Approximate values from a learned model for known or invented materials (not simulated directly)

| Formula | Method | Remark | eWF [eV] |
|---|---|---|---|
| Os3Pt on amorphous Al2O3 | ML-r2SCAN | a learned potential made the glass; this method failed a lab check | 4.88 |
| interface between BaNb and a-ZrO$_2$, with 2 interfacial O atoms per nm² | ML-r2SCAN | a learned potential made the glass; this method failed a lab check | 3.45 |
| interface between Tc$_3$Ta and a-HfSiO$_4$ | ML-r2SCAN | a learned potential made the glass; this method failed a lab check | 4.27 |
| interface between largely disordered RuTl and a-HfO$_2$, with 2 interfacial O atoms per nm² | ML-r2SCAN | a learned potential made the glass; this method failed a lab check | 4.68 |
| crystalline NiCo on amorphous ZrO2 | ML-r2SCAN | a learned potential made the glass; this method failed a lab check | 4.48 |
| interface between SiZr and a-SiO$_2$ | ML-r2SCAN | a learned potential made the glass; this method failed a lab check | 3.82 |
| interface between ReBi and a-ZrO$_2$, with 4.5 interfacial O atoms per nm² | ML-r2SCAN | a learned potential made the glass; this method failed a lab check | 4.59 |
| crystalline HfAlC2 on amorphous HfSiO4 | ML-r2SCAN | a learned potential made the glass; this method failed a lab check | 3.97 |
| interface between Hf$_3$Y and a-HfO$_2$ | ML-r2SCAN | a learned potential made the glass; this method failed a lab check | 3.35 |
| interface between crystalline Ti$_3$HfN$_4$ and a-HfO$_2$, with 2 interfacial O atoms per nm² | ML-r2SCAN | a learned potential made the glass; this method failed a lab check | 4.15 |
| interface between crystalline ScRu and a-HfO$_2$, with 7 interfacial O atoms per nm² | ML-r2SCAN | a learned potential made the glass; this method failed a lab check | 3.82 |
| interface between largely disordered TaCu and a-ZrO$_2$, with 4.5 interfacial O atoms per nm² | ML-r2SCAN | a learned potential made the glass; this method failed a lab check | 3.97 |